La2Pt4B (space group P21/m) / ML-r2SCAN meta-GGA / estimated band gap 0.00 eV
CaH2 (calcium hydride) (space group Fm-3m) / ML-r2SCAN meta-GGA / bulk modulus K 46.5 GPa
BePd2Ta (space group P4/mmm), V_Pd[0] center, μ_Pd at the Pd-rich limit / ML-r2SCAN meta-GGA / E_f 2.73 eV
KCuSO4F (space group C2/c) / ML-r2SCAN meta-GGA / valence-band hole effective mass 11.2 m_e
Fm-3m BaO(100) on F-43m GeZr(110) / ML-r²SCAN+rVV10 with HSE06 band edges / band offset VBM(BaO) − VBM(GeZr) -2.43 eV
Rh (rhodium) (space group Fm-3m), dilute Cr impurity / ML-r2SCAN meta-GGA / heat of solution with respect to the pure elemental solute -0.57 eV
C8H8Br2CoBi2S2 (space group C2/c) / ML-r²SCAN+rVV10 / shear modulus G 8.8 GPa
strontium telluride (100)/terbium oxytelluride (101) interface / ML-r²SCAN+rVV10 with HSE06 band edges (remark: 4f levels left out) / band offset VBM(SrTe) − VBM(Tb2O2Te) -0.11 eV
Hf4SeSN4 (space group P-4), V_N center, optimal growth conditions for forming the defect / ML-r²SCAN with HSE06 band edges (remark: further charges may be stable) / midgap formation energy 0.45 eV
junction between barium germanate and PbHfxTi1−xO3 (x = 0.25) on KTaO3(001) / an ML model of a dielectric-dependent hybrid + SOC (remark: this method failed a lab check) / band offset VBM(BaGeO3) − VBM(PbHf0.25Ti0.75O3) -0.86 eV
Zr2Ru5ZnSi2 (space group P4/mbm) / ML-r2SCAN meta-GGA / Drude plasma frequency 2.95 eV
P42/mnm MgSb2O6(001) on F-43m AlAs(110) / ML-r²SCAN+rVV10 with HSE06 band edges / band offset VBM(MgSb2O6) − VBM(AlAs) -2.30 eV
Ca2La2O5 (100) (space group Pnma) / ML-r2SCAN meta-GGA / ionization energy 4.33 eV
Te7O6F30 (space group R-3), P_Te center / an ML model of the study of a defect (r²SCAN+rVV10, against HSE06's band edges) (remark: further charges may be stable) / ΔEf of the defect at midgap under optimal growth conditions for its formation 2.27 eV
amorphous 57MgO·43ZrO2 / ML-r2SCAN meta-GGA (remark: a learned potential made the glass) / static relative permittivity εr 17.1
BeS (beryllium sulfide) (space group P4_2/mnm), (103) face, from the bulk band edges / ML-r2SCAN meta-GGA / ionization energy 6.66 eV
AgAlSiO4 (space group Pna21) / ML-r2SCAN meta-GGA / mean κ_lat at 300 K with no phonon–isotope scattering (r2SCAN phonon BTE) 1.99 W/m-K
F-43m ZnTe(110) on Pnma Ba2Sn(100) / ML-r²SCAN+rVV10 (remark: this method failed a lab check) / work of separation W_sep 0.94 J m-2
amorphous 45ZrO2·36TiO2·19PbO / ML-r²SCAN+rVV10 (remark: a learned potential made the glass) / ρ 5.61 g/cm³
Eu3Ga4Ge6 (space group C2/m) / ML-r2SCAN meta-GGA / bulk modulus K 59 GPa
PtRbCsS2 (100) (space group Imm2) / ML-r2SCAN meta-GGA / ionization energy 2.84 eV
Ti4ZrN2 (space group R-3m), Zr_Ti–Ti_Zr double antisite, charge: 0 / ML-r2SCAN meta-GGA / E_f (close antisite pair) 0.54 eV
a-Ge21Si9Sb4Se14S52 / ML-r²SCAN+D3 (remark: a learned potential made the glass) / energy of formation per atom -0.34 eV/atom
Sb2Te2Se (space group R-3m) / ML-r²SCAN+D4 / mean κ_lat at 300 K with no phonon–isotope scattering (r2SCAN phonon BTE) 1.71 W/m-K
KAu2Sb2 (space group P4/nmm), (103) surface / ML-RPBE / RPBE-calculated carbon adsorption energy ΔE_C* 4.26 eV
barium zinc fluoride (010)/sodium iodide (100) interface / ML-r²SCAN+rVV10 with HSE06 band edges / band offset VBM(BaZnF4) − VBM(NaI) -3.46 eV
Ga2Ti3Fe (space group P4/mmm) / ML-r2SCAN meta-GGA / formation energy per atom -0.39 eV/atom
Pd(001) on Al-ended LiAlO2(101) (γ-LiAlO2 structure) / ML-r²SCAN+rVV10 (remark: this method failed a lab check) / work of separation W_sep 1.48 J m-2
Cu7Y2CaSb5 (space group R-3m) / ML-r2SCAN meta-GGA / formation energy per atom -0.48 eV/atom
PtGe2S6 (space group C2) / ML-r²SCAN and r²SCAN+rVV10 / static εr 9.9
junction between MgxZn1−xO (x = 0.125) and MgxZn1−xO (x = 0.1875) on ZnO(0001) / ML-HSE06 + SOC (remark: this method failed a lab check) / band offset VBM(Mg0.125Zn0.875O) − VBM(Mg0.1875Zn0.8125O) 0.06 eV
a-Al44Hf7B49 / ML-r2SCAN meta-GGA (remark: a learned potential made the glass) / ρ 4.68 g/cm³